# Properties predicted by machine learning

Ge3TeSe2 in #164 was studied in ML-r2SCAN and PBEsol+U, where its optical dielectric constant equals 31.7. Within ML-hybrid DFT (HSE06), K3Y2ScO6 in #173 is found to have an optical dielectric constant of 3.26. Ca2Zn(BO3)2 in #166 was studied in ML-DFT (r2SCAN), where its optical dielectric constant equals 3.23. Rb2Ni2CoS4 in #69 was studied in ML-DFT (r2SCAN), where its ion-clamped dielectric constant (r²SCAN) equals 6.12. Ba2LuRuO6 in #25 was studied in ML-hybrid DFT (HSE06), where its optical dielectric constant equals 5.09. MgCr2O6 in #8 was studied in ML-r2SCAN+U and HSE06, where its optical dielectric constant equals 3.70. Within ML-DFT (r2SCAN), K2GeTe3O12 in #166 is found to have an ion-clamped dielectric constant (r²SCAN) of 3.51. Within ML-DFT (r2SCAN), Y2Bi2As2Se3 in #164 is found to have an ion-clamped dielectric constant (r²SCAN) of 13.2. Ra2B2O5 in #2 was studied in ML-r2SCAN and HSE06, where its optical dielectric constant equals 2.80. Within ML-hybrid DFT (HSE06), Ti3PbO8 in P2 is found to have an optical dielectric constant of 5.72. Within ML-r2SCAN and r2SCAN+rVV10, YSiSnBiS6 in #123 is found to have an optical dielectric constant of 8.1. Mg7Zn16SnS24 in Pm was studied in ML-hybrid DFT (HSE06), where its optical dielectric constant equals 4.90. Gd15Lu2Al3S30 in #4 was studied in ML-DFT (r2SCAN), where its ion-clamped dielectric constant (r²SCAN) equals 6.60. Within ML-DFT (r2SCAN), Er2Be(SO4)2(TeO3)2 in P-1 is found to have an optical dielectric constant of 3.21. Cs4B9Se9 in P-1 was studied in ML-DFT (r2SCAN), where its ion-clamped dielectric constant (r²SCAN) equals 3.65. MgFe2NbO6 in #1 was studied in ML-r2SCAN and HSE06, where its optical dielectric constant equals 4.87. NiMoSbO6 in #102 was studied in ML-r2SCAN+U and HSE06, where its optical dielectric constant equals 5.30. Within ML-r2SCAN+U and HSE06, ScVCr2O8 in #1 is found to have an optical dielectric constant of 6.01. Within ML-HSEsol, LiAu4I5 in C2221 is found to have an optical dielectric constant of 4.67. SrBiVO5 in Pbca was studied in ML-hybrid DFT (HSE06), where its optical dielectric constant equals 3.84. Within ML-r2SCAN0, InGa3Te10Au3 in Cc is found to have an optical dielectric constant of 10.1. V3(PO4)2 in #64 was studied in ML-r2SCAN+U and HSE06, where its optical dielectric constant equals 3.39. Rb2LiCuSeS in #25 was studied in ML-r2SCANh, where its optical dielectric constant equals 3.88. Ti18Cd4IBrCl45 in C2/m was studied in ML-hybrid DFT (HSE06), where its optical dielectric constant equals 3.84. Within ML-DFT (r2SCAN), InOF in #216 is found to have an ion-clamped dielectric constant (r²SCAN) of 3.46. Within ML-hybrid DFT (HSE06), CdCu2SnS7 in #2 is found to have an optical dielectric constant of 7.46. B2TeO6 in #148 was studied in ML-r2SCANh, where its optical dielectric constant equals 2.98. VCl3 in #12 was studied in ML-PBEsol+U, where its optical dielectric constant equals 3.98. Within ML-DFT (r2SCAN), Zn5(AsO4)3Br in #2 is found to have an optical dielectric constant of 3.38. Within ML-hybrid DFT (HSE06), MgAlF5 in Cm is found to have an optical dielectric constant of 1.88. ScSnTaO6 in #102 was studied in ML-hybrid DFT (HSE06), where its optical dielectric constant equals 4.24. Within ML-hybrid DFT (HSE06), Mg2Zn2PtS6 in #13 is found to have an optical dielectric constant of 6.27.